Properties predicted by machine learning for materials that may not exist (not calculations)

Crystal & Method & Remark & Formation energy [eV/atom] \\
\hline
52.6CaO-17Ga2O3-30.4SnO2 glass (mol%) & ML-r²SCAN+rVV10 & a learned potential made the glass & -2.40 \\
69La2O3-31Al2O3 glass (mol%) & ML-r²SCAN+rVV10 & a learned potential made the glass & -3.58 \\
Ge32Ag23Te45 glass & ML-r²SCAN+rVV10 & a learned potential made the glass & 0.04 \\
amorphous Hf77Pb14Si9 oxide & ML-r²SCAN+rVV10 & a learned potential made the glass & -3.41 \\
47.1Ta2O5-42.6SiO2-10.3GeO2 glass (mol%) & ML-r²SCAN+rVV10 & a learned potential made the glass & -2.92 \\
67.4PbO-23.9TiO2-8.7La2O3 glass (mol%) & ML-r²SCAN+rVV10 & a learned potential made the glass & -2.23 \\
Ge33As39Te28 glass & ML-r²SCAN+rVV10 & a learned potential made the glass & 0.09 \\
Hf0.52Zr0.48O0.082N1.279 glass & ML-r²SCAN+rVV10 & a learned potential made the glass & -1.97 \\
amorphous Fe59Ge27S14 oxide & ML-r²SCAN+rVV10 & a learned potential made the glass & -2.00 \\
28.7Al2O3-18.4In2O3-27.9SnO2-25SiO2 glass (mol%) & ML-r²SCAN+rVV10 & a learned potential made the glass & -2.49 \\
Ga36Ge28Te25Se11 glass & ML-r²SCAN+rVV10 & a learned potential made the glass & -0.16 \\
Ge36Sb33Se31 glass & ML-r²SCAN+rVV10 & a learned potential made the glass & 0.00 \\
64.4SiO2-24.4TiO2-11.1La2O3 glass (mol%) & ML-r²SCAN+rVV10 & a learned potential made the glass & -3.21 \\
amorphous In45Ga43Y12 oxide & ML-r²SCAN+rVV10 & a learned potential made the glass & -2.12 \\
Sb59As16Se25 glass & ML-r²SCAN+rVV10 & a learned potential made the glass & 0.02 \\
amorphous Si74K16Ge10 oxide & ML-r²SCAN+rVV10 & a learned potential made the glass & -2.79 \\
C60H27Si8Co5 glass (density 2.623 g/cm³) & ML-r²SCAN+rVV10 & a learned potential made the glass & 0.36 \\
52.1GeO2-43.8ZnO-4.2Ga2O3 glass (mol%) & ML-r²SCAN+rVV10 & a learned potential made the glass & -1.71 \\
55SnO2-27GeO2-12ZnO-6SrO glass (mol%) & ML-r²SCAN+rVV10 & a learned potential made the glass & -1.78 \\
glassy Fe92B8 & ML-r2SCAN & a learned potential made the glass & 0.10 \\
amorphous Co47Ta34P19 & ML-r2SCAN & a learned potential made the glass & -0.29 \\
amorphous Al83Pt17 oxide & ML-r²SCAN+rVV10 & a learned potential made the glass & -2.93 \\
45.5SiO2-43.4BaO-5.8Al2O3-5.3MgO glass (mol%) & ML-r²SCAN+rVV10 & a learned potential made the glass & -3.20 \\
Al0.48Hf0.44Si0.08O0.79N0.647 glass & ML-r²SCAN+rVV10 & a learned potential made the glass & -2.50 \\